Rh(111)–PtSi(111) interface by ML-r2SCAN+rVV10 (remark: this method failed a lab check) → work of separation 3.9 J/m^2